Estimated by a model fitted to DFT

Calculations on Im-3m Mo(111) on P63mc BeO(10-10) with ML-predicted r2SCAN+rVV10 (remark: this method failed a lab check: work of separation) yield a work of separation of 1.17 J/m². With ML-predicted r2SCAN+rVV10, we obtain for ThCu2P2 (0001) on top of TlBiTe2 (01-12) a work of separation of 0.56 J/m². Calculations on Pm-3m Ni3Si(110) on Pm-3m FeNi3(100) with ML-predicted r2SCAN+rVV10 yield a work of separation of 5.09 J/m². With ML-predicted r2SCAN+rVV10, we obtain for hexagonal Co (10-10) on top of NiAs (10-10) a work of separation of 2.61 J/m². With ML-predicted r2SCAN+rVV10, we obtain for Zr (0001) on NaTaO3 (010) (orthorhombic perovskite structure) (remark: this method failed a lab check: a work of adhesion's change between two substrates) a work of separation of 1.39 J/m². With ML-predicted r2SCAN+rVV10, we obtain for ErMg (100) on top of GdTaO4 (001) (remark: this method failed a lab check: work of separation) a work of separation of 2.36 J/m². With ML-predicted r2SCAN+rVV10, we obtain for MgAu (110) on top of Ni3C (11-23) a work of separation of 2.85 J/m². With ML-predicted r2SCAN+rVV10, we obtain for CaCN2 (01-12) on top of Si (110) a work of separation of 1.19 J/m². Calculations on Cmcm ZrSi2(010) on I4/mcm Ta2B(001) with ML-predicted r2SCAN+rVV10 yield a work of separation of 5.4 J/m². With ML-predicted r2SCAN+rVV10, we obtain for Be (0001) on top of SrCN2 (01-12) (remark: this method failed a lab check: work of separation) a work of separation of 0.82 J/m². With ML-predicted r2SCAN+rVV10, we obtain for V2GaC (0001) on top of BaMg2P2 (10-11) (remark: this method failed a lab check: work of separation) a work of separation of 1.87 J/m². With ML-predicted r2SCAN+rVV10, we obtain for P63/mmc PdTe(10-10) on P213 PdGa(110) a work of separation of 1.68 J/m².